According to ML-r²SCAN, Y2ZrSi2 (Pbam) has a product of resistivity and electron mean free path along the least favourable axis of 45.7 ×10⁻¹⁶ Ω m².

According to ML-r²SCAN, Zr3BAsIr6Pt6 (R-3) has a product of resistivity and electron mean free path along the least favourable axis of 34.5 ×10⁻¹⁶ Ω m².

According to ML-r²SCAN, ZrZn2Ge (P4/mmm) has a product of resistivity and electron mean free path along the least favourable axis of 13.9 ×10⁻¹⁶ Ω m².

According to ML-r²SCAN, Sr4Er2Al5Si12 (C2/m) has a product of resistivity and electron mean free path along the least favourable axis of 121 ×10⁻¹⁶ Ω m².

According to ML-r²SCAN, HfMg6Al5 (Immm) has a product of resistivity and electron mean free path along the least favourable axis of 20.8 ×10⁻¹⁶ Ω m².

At the ML-r²SCAN level, Mn6Cr2In4Si7 (Fmm2) shows a product of resistivity and electron mean free path along the least favourable axis of 62 ×10⁻¹⁶ Ω m².

At the ML-r²SCAN level, ScZr5Al2 (Pbam) shows a product of resistivity and electron mean free path along the least favourable axis of 21.8 ×10⁻¹⁶ Ω m².

According to ML-r²SCAN, Y6AlZn6Ag5 (Pm) has a product of resistivity and electron mean free path along the least favourable axis of 32.1 ×10⁻¹⁶ Ω m².

According to ML-r²SCAN, ZrTaAlZn (P-6m2) has a product of resistivity and electron mean free path along the least favourable axis of 28.7 ×10⁻¹⁶ Ω m².

According to ML-r²SCAN, Y2Ag2Ga (P4/mbm) has a product of resistivity and electron mean free path along the least favourable axis of 21.4 ×10⁻¹⁶ Ω m².

According to ML-r²SCAN, La6AuZn5 (Immm) has a product of resistivity and electron mean free path along the least favourable axis of 19.6 ×10⁻¹⁶ Ω m².

At the ML-r²SCAN level, Ca5Pd2Sn (I4/mcm) shows a product of resistivity and electron mean free path along the least favourable axis of 42.0 ×10⁻¹⁶ Ω m².

According to ML-r²SCAN, Cs2CuSiTe4 (I-4) has a product of resistivity and electron mean free path along the least favourable axis of 97 ×10⁻¹⁶ Ω m².

According to ML-r²SCAN, Y15In12MoRu2Rh6 (P4/nmm) has a product of resistivity and electron mean free path along the least favourable axis of 67 ×10⁻¹⁶ Ω m².

At the ML-r²SCAN level, Ra4GaN (I4_1/a) shows a product of resistivity and electron mean free path along the least favourable axis of 98 ×10⁻¹⁶ Ω m².

According to ML-r²SCAN, Ca3SbZn (Cmcm) has a product of resistivity and electron mean free path along the least favourable axis of 120 ×10⁻¹⁶ Ω m².